Machine-learning estimates for possibly hypothetical materials (not calculations):

formula  symmetry  theory  single-crystal elastic constant C11 [GPa]
Co3 Fe9 Pt8 Zr8  Cmmm  ML-r²SCAN  260
Ga2 Mo1 Ni9  P4/mmm  ML-r²SCAN  306
Ca1 O6 Te1 Ti1  P3̄1c  ML-r²SCAN  259
Rh1 Sr1 Zn1  P4/nmm  ML-r²SCAN  106